Surrogate-model predictions for possibly hypothetical materials (not first-principles results):

[ML-r²SCAN] Pt4RhCa2Si3 (P-4m2): hyperbolic bandwidth = 0.00 eV
[ML-r²SCAN] Ni4Sc3Ge2Si2 (Immm): hyperbolic bandwidth = 0.00 eV
[ML-r²SCAN] Y2Ga2Ni3Ge4Pt (Fmmm): hyperbolic bandwidth = 0.00 eV
[ML-r²SCAN] Zn16AgMg2 (R3m): hyperbolic bandwidth = 0.00 eV